# A fitted model's guesses for materials that may not exist

Crystal & Functional & Remark & Work of interfacial separation [J/m^2] \\
\hline
P63/mmc Mg(10-10) on Fm-3m TiC(100) & ML-r²SCAN+rVV10 & this method failed a lab check & 1.76 \\